Estimates for ideal, clean interfaces

C40 TaGe2 (0001) on an orthorhombic Pd2B (101) substrate by surrogate r2SCAN+rVV10 → W_sep 2.8 J m-2
orthorhombic Pd7Se4 (100) on a cubic Ni3Ge (100) substrate by surrogate r2SCAN+rVV10 → W_sep 3.4 J m-2
monoclinic InTaO4 (010) on a wolframite InNbO4 (010) substrate by surrogate r2SCAN+rVV10 → W_sep 2.2 J m-2
orthorhombic ScGe2 (021) on a tetragonal PbTiO3 (100) substrate by surrogate r2SCAN+rVV10 (remark: this method failed a lab check: work of separation) → W_sep 1.4 J m-2
C40 TaGe2 (0001) on a cubic CdSe (111)A substrate by surrogate r2SCAN+rVV10 (remark: this method failed a lab check: work of separation) → W_sep 1 J m-2
orthorhombic BaPd (010) on a cubic FeNi3 (110) substrate by surrogate r2SCAN+rVV10 → W_sep 1.8 J m-2
Pnma PdGe(011) on P42/mnm MoO2(101) by surrogate r2SCAN+rVV10 → W_sep 1.5 J m-2
D0a TaNi3 (001) on a trigonal Sc2C (0001) substrate by surrogate r2SCAN+rVV10 → W_sep 3.8 J m-2
AuCu3-type TmIn3 (110) on a cubic Na2S (110) substrate by surrogate r2SCAN+rVV10 (remark: this method failed a lab check: work of separation) → W_sep 1.2 J m-2
orthorhombic Ir2Si (001) on a hexagonal YCuO2 (10-10) substrate by surrogate r2SCAN+rVV10 (remark: this method failed a lab check: work of separation) → W_sep 1.5 J m-2
hexagonal Zr (10-10) on an orthorhombic Rb2S3 (110) substrate by surrogate r2SCAN+rVV10 (remark: this method failed a lab check: work of separation) → W_sep 2.5 J m-2
Fd-3m LaMg2(111) on Im-3m Cr(111) by surrogate r2SCAN+rVV10 → W_sep 2.3 J m-2
rutile-type TiO2 (101)–Li (110) interface by surrogate r2SCAN+rVV10 (remark: this method failed a lab check: a work of adhesion's change between two substrates) → W_sep 2.1 J m-2
hexagonal NdGa2 (0001) on a CrB-type NiB (010) substrate by surrogate r2SCAN+rVV10 → W_sep 3 J m-2
orthorhombic Sb2S3 (100) on a cubic SnTe (110) substrate by surrogate r2SCAN+rVV10 → W_sep 0.3 J m-2
hexagonal Zr5Al3C (10-11) on a tetragonal TaO2 (100) substrate by surrogate r2SCAN+rVV10 → W_sep 2.2 J m-2
B2 YAg (111) on an orthorhombic PtSi (011) substrate by surrogate r2SCAN+rVV10 → W_sep 3 J m-2
I4/mmm Li2CN2(101) on P21/c HfO2(10-1) by surrogate r2SCAN+rVV10 → W_sep 1.1 J m-2
hexagonal Ta2GaC (0001) on an orthorhombic YSi (111) substrate by surrogate r2SCAN+rVV10 → W_sep 3.4 J m-2
tetragonal Co2B (101) on a cubic BAs (111)B substrate by surrogate r2SCAN+rVV10 (remark: this method failed a lab check: work of separation) → W_sep 3 J m-2
orthorhombic ScSi (010) on a rhombohedral HgIn (01-12) substrate by surrogate r2SCAN+rVV10 → W_sep 1.6 J m-2
β′-NbRu (110) on a hexagonal WSe2 (0001) substrate by surrogate r2SCAN+rVV10 (remark: this method failed a lab check: work of separation) → W_sep 1.2 J m-2
fcc Pb (111) on an orthorhombic PdSe2 (001) substrate by surrogate r2SCAN+rVV10 (remark: this method failed a lab check: work of separation) → W_sep 0.7 J m-2
tetragonal Nb4O5 (100) on a cubic Ar (100) substrate by surrogate r2SCAN+rVV10 (remark: this method failed a lab check: work of separation) → W_sep 0.3 J m-2